# Approximate values from a learned model (not calculations)

At the ML-r2SCAN+rVV10 level, Si5H10C5Cl2O8 [No. 2] shows an estimated band gap of 5.38 eV.
According to ML-r2SCAN+rVV10, Rb4Pt3Se14 [No. 15] has an estimated band gap of 1.20 eV.
According to ML-r2SCAN+U, FrAm2Mn2F13 [No. 8] has an estimated band gap of 0.43 eV.
According to ML-r2SCAN+rVV10, Cs5YBi4Te10 [No. 12] has an estimated band gap of 1.59 eV.